1. glassy Si0.64Zr0.29Ta0.07O1.636N0.266: ML-r2SCAN+rVV10 (remark: a learned potential made the glass) elastic modulus (E) 93 GPa
2. amorphous Si73P27: ML-DFT (r2SCAN) (remark: a learned potential made the glass; the modulus is about 15% above a fully relaxed glass's) elastic modulus (E) 85 GPa